Estimated by a model fitted to DFT

Fm-3m ErSb(100) on I-42m Zr3GeO8(001) was studied in ML-estimated r2SCAN+rVV10 (remark: this method failed a lab check: work of separation), where its work of separation equals 1.09 J/m2.
F-43m BeTe(110) on R-3c IrF3(10-14) was studied in ML-estimated r2SCAN+rVV10, where its work of separation equals 2.27 J/m2.
Within ML-estimated r2SCAN+rVV10, a Fe(110) [Im-3m]/TiSi(001) [Pnma] stack is found to have a work of separation of 3.66 J/m2.
P4/mmm TiAlN2(001) [rock salt (100)] on I4/mcm TlInSe2(211) was studied in ML-estimated r2SCAN+rVV10 (remark: this method failed a lab check: work of separation), where its work of separation equals 1.04 J/m2.